# Properties predicted by machine learning

We ran ML-r2SCAN+rVV10 on tetragonal MgSiAs₂(001) deposited on cubic MgO(100) (remark: this method failed a lab check) and found that its interface separation energy is 0.34 J/m².
When the (10-10) surface of Hf7Cu3 (P63mc) is calculated with ML-DFT (r2SCAN), the E_surf is 1.92 J/m².
We ran ML-DFT (r2SCAN) on TmNaO₂ (R3̄m, #166) and found that its isotope-pure κ_ph at T = 300 K, averaged over directions (BTE, r2SCAN) is 10.4 W m⁻¹ K⁻¹.
When a dilute Zn solute in Sb (R-3m) is calculated with ML-r2SCAN+rVV10, the solution enthalpy referenced to the pure solute element is 0.57 eV.